# Machine-learning estimates for real and hypothetical materials

orthorhombic Mo4O14Sb4Sr in Pbam
functional: ML-DFT (r2SCAN)
effective mass of electrons: 1.94 mₑ

TlPb2LaSnSe4S in R3m, (11-20) surface
functional: ML-DFT (r2SCAN)
surface energy σ: 0.38 J m-2

Sr2Sb2Te5 in P212121, (210) surface
functional: ML-DFT (r2SCAN)
surface energy σ: 0.28 J m-2

monoclinic AsGeSr3 in P21/m
functional: ML-r2SCAN+rVV10
ω_p: 1.35 eV

Se0.46Ga0.3Te0.19Ge0.05 glass
functional: an ML model of a learned potential
density ρ: 4.75 g/cm³

LiBiCaF6 in P42nm
functional: ML-hybrid DFT (HSE06)
predicted bandgap energy: 6.37 eV

trigonal C3N4 in P31c, platinum replacing carbon
functional: an ML model of the study of a defect (r2SCAN, against HSE06's band edges)
remark: further charges may be stable
E_form (mid-gap Fermi level, growth conditions favoring the defect): 4.19 eV

orthorhombic Cr3Pt5 in Cmmm, (221) facet
functional: ML-DFT (r2SCAN)
E_ads of CH3 (r2SCAN): 0.27 eV

interface of GaP with In0.25Al0.75Sb (substrate: GaAs(001))
functional: ML-HSE06 with spin–orbit coupling
remark: this method failed a lab check
valence band offset E_v(GaP) − E_v(In0.25Al0.75Sb): -1.12 eV

Cu(Ca) alloy at 700 K
functional: ML-DFT (r2SCAN)
intergranular segregation free energy: -1.35 eV

Hf0.49Nb0.43Al0.08O2.17 glass
functional: ML-r2SCAN+rVV10
remark: a learned potential made the glass
formation energy per atom: -3.28 eV atom⁻¹

monoclinic AlCa6Zn in Pm
functional: ML-DFT (r2SCAN)
electron-phonon resistivity at 300 K: 47 uOhm cm

ML SnO contacted by RuAl(110)
functional: ML-r2SCAN+rVV10
unrelaxed W_sep: 2.01 J m-2

interface of Sr0.5Pb0.5TiO3 with BiScO3 (substrate: KNbO3(001))
functional: an ML model of a dielectric-dependent hybrid with spin–orbit coupling
remark: this method failed a lab check
conduction band offset E_c(BiScO3) − E_c(Sr0.5Pb0.5TiO3): 0.81 eV

HfO2 with a HfPt metal gate
functional: ML-DFT (r2SCAN)
remark: a learned potential made the glass; this method failed a lab check
effective work function: 3.62 eV

monoclinic Cl5LiRbY in C2/c
functional: ML-r2SCAN+rVV10
valence-band hole effective mass: 5.6 mₑ

orthorhombic NdRhO3(001) on triclinic HfZrO4(001) [baddeleyite (001)]
functional: ML-r2SCAN+rVV10
remark: this method failed a lab check
separation work: 2.66 J m-2

rhombohedral Al3In4 in R-3, (3-1-21) facet
functional: ML-r2SCAN+rVV10
work function Φ: 4.06 eV

rhombohedral CsS2Tb in R-3m, (10-14) facet, from the bulk band edges
functional: ML-r2SCAN+rVV10
remark: 4f levels left out
ionization potential: 4.64 eV

ZrTiNb2N5 in Cm, (001) surface
functional: ML-DFT (r2SCAN)
work function Φ: 3.59 eV

hexagonal CaGaGeZn3 in P-6m2
functional: ML-DFT (r2SCAN)
predicted bandgap energy: 0.00 eV

Co2Si/AlAs(001) contact
functional: ML-DFT (r2SCAN)
interface energy E_int: 1.65 J m-2

Se0.43Te0.41Ta0.16 glass
functional: ML-r2SCAN with HSE06's shift
remark: a learned potential made the glass; this method failed a lab check
predicted E_g (Tauc): 0.99 eV

Zn2PH in R-3m
functional: ML-DFT (r2SCAN)
remark: without LO-TO splitting
top zone-centre optical mode: 1031 cm⁻¹

triclinic C6H6CdN4O4 in P-1, hydrogen interstitial
functional: ML-hybrid DFT (HSE06)
remark: further charges may be stable
charge-state transition level (−1/0) referenced to the VBM: 3.00 eV

tetragonal Ca6CoMgO14VY2 in I-4
functional: ML-r2SCAN+U
predicted bandgap energy: 1.66 eV

monoclinic C4N3Sc8 in C2/m, (001) facet
functional: ML-DFT (r2SCAN)
energy of chlorine adsorption with the regularized-restored SCAN (r²SCAN) functional: -2.88 eV

monoclinic AgNb2Ru4Sn in C2/m
functional: ML-r2SCAN+rVV10
predicted bandgap energy: 0.00 eV

monoclinic Hf3O8Pb in P2/c
functional: ML-hybrid DFT (HSE06)
predicted bandgap energy: 3.60 eV

interface of In0.5625Ga0.4375As with In0.6875Al0.25Ga0.0625As0.4375P0.5625 (substrate: InP(001))
functional: ML-HSE06 with spin–orbit coupling
remark: this method failed a lab check
valence band offset E_v(In0.5625Ga0.4375As) − E_v(In0.6875Al0.25Ga0.0625As0.4375P0.5625): 0.34 eV

monoclinic In2O7Si2 in C2/m, indium vacancy (V_In) diffusion, ion charge: 3, path: the easiest
functional: ML-HSE06 on a learned potential's paths
barrier height for migration: 1.91 eV

La0.59B0.41O1.5 glass
functional: ML-DFT (r2SCAN)
remark: a learned potential made the glass
zero-frequency dielectric constant: 17.4